Surrogate-model predictions

## alpha-aluminum(III) oxide, iron-on-aluminum substitution complexed with a strontium-on-aluminum substitution
estimated hybrid DFT (HSE06) results
remark: shallow levels aren't counted
acceptor ionization energy (−1/0): 1.75 eV

## 4H-carborundum (P6₃mc), sulfur-on-carbon substitution complexed with the cobalt interstitial
ML-predicted hybrid DFT (HSE06) results
remark: shallow levels aren't counted
E(+2/+3) - E_VBM: 1.33 eV